Estimated by a model fitted to DFT

surrogate r2SCAN+rVV10 predicts that Pd20Te7 (01-12) (R-3) on a TiAl3 (001) (I4/mmm) substrate has a work of separation of 3.33 J/m².
surrogate r2SCAN+rVV10 predicts that P63/mmc Ta2GaC(0001) on P-62m Pd2Si(11-21) has a work of separation of 4.3 J/m².
surrogate r2SCAN+rVV10 predicts that Be(0001) on Nb2O5(111) (B-type pentoxide structure) (remark: this method failed a lab check: a work of adhesion's change between two substrates) has a work of separation of 1.34 J/m².
surrogate r2SCAN+rVV10 predicts that K3OI (100) (Pm-3m) on a BaZrO3 (100) (Pm-3m) substrate has a work of separation of 1.82 J/m².
surrogate r2SCAN+rVV10 predicts that PdGa (100) (P2_13) on a Ta3Al2C (100) (P4_132) substrate has a work of separation of 3.34 J/m².
surrogate r2SCAN+rVV10 gives Pm-3m ScRh3(100) on Fd-3m ZnGa2O4(100) (remark: this method failed a lab check: work of separation) a work of separation of 2.93 J/m².
surrogate r2SCAN+rVV10 predicts that WC (10-10) (P-6m2) on an Y2BiO2 (001) (I4/mmm) substrate has a work of separation of 3.39 J/m².
surrogate r2SCAN+rVV10 predicts that the VC (110) (rock salt type)–Li (110) interface (remark: this method has passed no lab check, and failed one on pairs that react) has a work of separation of 2.92 J/m².
surrogate r2SCAN+rVV10 gives Ti5Te4 (110) (I4/m) on a Sr3GeO (010) (Pnma) substrate (remark: this method failed a lab check: work of separation) a work of separation of 1.07 J/m².
surrogate r2SCAN+rVV10 predicts that I4/mcm BaTe2(100) on R-3m RbSmSe2(0001) has a work of separation of 0.44 J/m².
surrogate r2SCAN+rVV10 predicts that TaAs (103) (I4_1md) on a Sc2C (01-11) (P-3m1) substrate has a work of separation of 2.18 J/m².
surrogate r2SCAN+rVV10 gives P63/mmc PdTe(10-10) on Pm-3m ScRh3(100) a work of separation of 2.51 J/m².
surrogate r2SCAN+rVV10 predicts that TaIrTe4 (001) (Pmn2_1) on a VTc (111) (Pm-3m) substrate has a work of separation of 1.81 J/m².
surrogate r2SCAN+rVV10 gives Ni2In3 (10-10) (P-3m1) on a TiN (100) (Fm-3m) substrate a work of separation of 1.4 J/m².
surrogate r2SCAN+rVV10 predicts that CaMg2As2 (0001) (P-3m1) on a CaGeN2 (110) (I-42d) substrate has a work of separation of 1.26 J/m².
surrogate r2SCAN+rVV10 predicts that Pm-3m NiAl(110) on P4/nmm BiOI(001) (remark: this method failed a lab check: work of separation) has a work of separation of 0.26 J/m².
surrogate r2SCAN+rVV10 gives Hf5Ge3 (10-10) (P6_3/mcm) on an Y2BiO2 (001) (I4/mmm) substrate a work of separation of 2.62 J/m².
surrogate r2SCAN+rVV10 predicts that NiSb (0001) (P6_3/mmc) on an YCo5 (0001) (P6/mmm) substrate has a work of separation of 3.77 J/m².
surrogate r2SCAN+rVV10 predicts that NiTe2 (0001) (P-3m1) on an Ir (111) (Fm-3m) substrate has a work of separation of 2.16 J/m².
surrogate r2SCAN+rVV10 predicts that YSF (0001) (P6_3/mmc) on a BaSnO3 (100) (Pm-3m) substrate has a work of separation of 1.64 J/m².
surrogate r2SCAN+rVV10 gives CuMnAs (100) (P4/nmm) on a CoSi2 (111) (Fm-3m) substrate a work of separation of 2.95 J/m².
surrogate r2SCAN+rVV10 gives Fe (110) (Im-3m) on a Fe3O4 (110) (Fd-3m) substrate a work of separation of 3.12 J/m².
surrogate r2SCAN+rVV10 predicts that La (0001) (P6_3/mmc) on a CuAlO2 (11-20) (R-3m) substrate (remark: this method failed a lab check: work of separation) has a work of separation of 1.61 J/m².
surrogate r2SCAN+rVV10 predicts that Ti4O5 (101) (I4/m) on a Ta5Ge3 (110) (I4/mcm) substrate has a work of separation of 3.48 J/m².